These calculated values have been blurred a little, so none is exact.

Within approximate HSE06, the E<sub>b</sub> for neutral defects (positive means attraction) for a pair made of an interstitial H atom and an O self-interstitial in ordered Hf<sub>0.5</sub>Zr<sub>0.5</sub>O<sub>2</sub> (Pc, modeled as an ordered alloy) comes to about 2.74 eV.
The short answer is that the approximate HSE06 + spin-orbit coupling valence band offset E<sub>v</sub>(In<sub>0.3125</sub>Al<sub>0.1875</sub>Ga<sub>0.5</sub>P) − E<sub>v</sub>(Ge) for In<sub>0.3125</sub>Al<sub>0.1875</sub>Ga<sub>0.5</sub>P/Ge, pseudomorphic on Ge(110) is about -1.2 eV.
Density functional theory with approximate HSE06 + spin-orbit coupling puts the conduction band offset E<sub>c</sub>(In<sub>0.1875</sub>Ga<sub>0.8125</sub>As<sub>0.1875</sub>P<sub>0.8125</sub>) − E<sub>c</sub>(GaAs) for GaAs/In<sub>0.1875</sub>Ga<sub>0.8125</sub>As<sub>0.1875</sub>P<sub>0.8125</sub>, pseudomorphic on GaAs(001) at about 0.52 eV.
Here the E<sub>seg</sub> at the most stable site for Tl in hcp Co at 400 K is given by approximate r²SCAN as about -0.8 eV.
Checked the approximate r²SCAN (VASP, relaxed, force limit: 0.01) change in electron Schottky barrier height for the P-doped a-Ti<sub>0.50</sub>(Si,Ge)0.50/Si<sub>0.5</sub>Ge<sub>0.5</sub> contact (wide sample 10, dopant on Si site 1 in plane 3, coordination: 1 Ge + 3 Si) and got -0.32 eV.
Question: For a pair made of Al at a substitutional site and an interstitial Li atom in germanium, what is the E<sub>b</sub> for E<sub>F</sub> at midgap (positive means attraction) in approximate HSE06? Answer: about 0.2 eV.
Going by approximate r²SCAN, the highest transition state energy for dopant hopping for diffusion of the Au<sub>Ta</sub>-v<sub>Ta</sub> complex in bcc tantalum should be 1.3 eV.
In the case of amorphous La<sub>0.9</sub>Ca<sub>0.1</sub>O<sub>1.45</sub>/Si (remark: a learned potential made the glass; this method failed its lab check), the conduction band offset E<sub>c</sub>(La<sub>0.9</sub>Ca<sub>0.1</sub>O<sub>1.45</sub>) − E<sub>c</sub>(Si) from approximate r²SCAN with hybrid band edges is about 1.36 eV.
Approximate r²SCAN with HSE06 band edges | a ZrNi<sub>3</sub>/GaN(10-10) Schottky contact (remark: this method failed its lab check) | hole injection barrier | about 2.53 eV
The short answer is that the approximate PBE0 transition level (5+/3+) above E<sub>v</sub> for Hf on La's site next to N on O's site in hexagonal La2O3 (P-3m1) (remark: Hf_La–N_O(+5) may not be converged) is 2.12 eV.
We consider a pair made of Be incorporated on the Ga sublattice and Fe incorporated on the Ga sublattice in gallium nitride, for which the approximate HSE06 E<sub>b</sub> for neutral defects (positive means attraction) is 0.35 eV.
The table lists the approximate HSE06 barrier to migration in the [0 0 1] direction for Br migration by the interstitial mechanism in SnO2 (P42/mnm, rutile, charge -1) (remark: In r2SCAN a form with the displaced host atom further from the guest, or the host further rearranged, lies up to 0.5 eV below the lowest compact form) as about 0.21 eV.
